A fitted model's guesses (not first-principles results).

1. LiLaGe (space group P-62m): ML-DFT-r2SCAN interband imaginary permittivity ε″ at 3 eV 13
2. La3RuPt2 (space group P4/mmm): ML-DFT-r2SCAN interband imaginary permittivity ε″ at 3 eV 13